Learned estimates of DFT results for known or invented materials (not simulated directly):

crystal  symmetry  theory  remark  result
(0 1 0)-oriented FeLiGeO4 surface  No. 62  ML-r²SCAN  -  surface energy 1.0 J/m2
Ba5Zr5Cu4Pt4Rh2  P4/mmm  ML-r²SCAN  -  formation energy -0.6 eV/atom
monolayer PtSe2/NbC(100) interface  -  ML-r2SCAN+rVV10 with HSE06 band edges  this method failed a lab check  electron barrier 0.5 eV
Ga2IrCe2  No. 12  ML-r²SCAN  -  bulk modulus 72 GPa